Output of a DFT surrogate for known or invented materials

zircon-type hafnium silicate (100) grown on cubic strontium titanate (100), lattice match 2 by ML-r2SCAN+rVV10 with HSE06 band edges → E_v(HfSiO4) - E_v(SrTiO3) -1.0 eV
La3V2Cr3 (#63) by ML-r2SCAN → plasma energy 2.0 eV
amorphous Si41La35Ta19Y5 oxide by ML-r2SCAN (remark: a learned potential made the glass) → predicted bandgap energy with band tails included 4.3 eV
WMnB2 (#38) by ML-r2SCAN → predicted energy gap 0.0 eV